Surrogate-model predictions

Compound & Functional & Remark & Work of separation [J m-2] \\
\hline
body-centered tetragonal In(110) on hexagonal Tm(10-10) & ML-predicted r²SCAN+rVV10 & - & 2.48 \\
orthorhombic Sr3As4(010) on orthorhombic Sr3P4(010) & ML-predicted r²SCAN+rVV10 & - & 1.22 \\
hexagonal Zr(10-10) on wurtz-stannite Cu2HgSiSe4(110) & ML-predicted r²SCAN+rVV10 & this method failed a lab check: work of separation & 2.65 \\
monoclinic Pd7Se2(001) on cubic LuRh2(110) & ML-predicted r²SCAN+rVV10 & - & 3.42 \\
orthorhombic PbZrO3(011) on tetragonal ZnF2(101) & ML-predicted r²SCAN+rVV10 & - & 1.19 \\
rhombohedral MgPSe3(0001) on antifluorite Li2O(111) & ML-predicted r²SCAN+rVV10 & - & 0.31 \\
hexagonal Be(10-10) on tetragonal PbTiO3(100) & ML-predicted r²SCAN+rVV10 & this method failed a lab check: work of separation & 1.85 \\
tetragonal Hf3Te2(001) on tetragonal SrMoO4(001) & ML-predicted r²SCAN+rVV10 & this method failed a lab check: work of separation & 0.42 \\
cubic MgSe2(100) on cubic BaO(100) & ML-predicted r²SCAN+rVV10 & - & 0.45 \\
cubic Si(111) on fergusonite GdNbO4(110) & ML-predicted r²SCAN+rVV10 & - & 1.55 \\
Pmmn CuTe(001) on P-3m1 Ta2C(0001) & ML-predicted r²SCAN+rVV10 & - & 1.99 \\
fcc Cu(110) on pyrochlore Ca2Nb2O7(110) & ML-predicted r²SCAN+rVV10 & this method failed a lab check: work of separation & 0.95 \\
cubic CaS(100) on PbFCl-type NdOCl(001) & ML-predicted r²SCAN+rVV10 & - & 0.75 \\
fluorite-type PtIn2(111) on tetragonal La2O2Te(103) & ML-predicted r²SCAN+rVV10 & this method failed a lab check: work of separation & 0.86 \\
rhombohedral BaSnF6(11-20) on orthorhombic antiperovskite Sr3SiO(100) & ML-predicted r²SCAN+rVV10 & - & 0.88 \\
Pt(001) on C40-type VSi2(11−21) & ML-predicted r²SCAN+rVV10 & this method has passed no lab check, and failed one on pairs that react & 4.82 \\
P42/nmc Nb4O5(100) on Cmcm YSi(001) & ML-predicted r²SCAN+rVV10 & - & 2.39 \\
hexagonal Si3N4(10-10) on hexagonal AgCoO2(0001) & ML-predicted r²SCAN+rVV10 & - & 1.76 \\
trigonal BaMg2Bi2(0001) on rhombohedral KPrS2(10-14) & ML-predicted r²SCAN+rVV10 & - & 0.66 \\
orthorhombic ThSe2(101) on tetragonal Sm2O2Te(101) & ML-predicted r²SCAN+rVV10 & - & 0.55 \\
cubic RbAu(110) on cubic SrTiO3(100) & ML-predicted r²SCAN+rVV10 & - & 0.8 \\
cubic YPd3(111) on hexagonal Pd2Si(11-21) & ML-predicted r²SCAN+rVV10 & - & 3.19 \\
rhombohedral LaCuO3(11-20) on bcc Mo(110) & ML-predicted r²SCAN+rVV10 & - & 4.67 \\
Pm-3m Sc3InN(100) on I4/mmm Ca4As2O(001) & ML-predicted r²SCAN+rVV10 & this method failed a lab check: work of separation & 1.58 \\
orthorhombic Pd3Te2(010) on orthorhombic ZnSb(100) & ML-predicted r²SCAN+rVV10 & this method failed a lab check: work of separation & 1.1 \\
cubic HoTl(100) on cubic YB12(100) & ML-predicted r²SCAN+rVV10 & - & 3.6 \\
hexagonal Hf(0001) on monoclinic Pt3Si(10-1) & ML-predicted r²SCAN+rVV10 & - & 5.09 \\
hexagonal MgB2(0001) on orthorhombic ScGe(001) & ML-predicted r²SCAN+rVV10 & - & 3.29 \\
Pnnm Ti2Se(010) on Im-3m Mo(110) & ML-predicted r²SCAN+rVV10 & - & 3.85 \\
P4/mbm Ta3B2(100) on Cmc21 WP2(010) & ML-predicted r²SCAN+rVV10 & - & 3.75 \\
cubic V3Sn(111) on cubic La(111) & ML-predicted r²SCAN+rVV10 & - & 2.8 \\
orthorhombic BaTiO3(100) on rhombohedral NaInSe2(10-14) & ML-predicted r²SCAN+rVV10 & - & 1.09 \\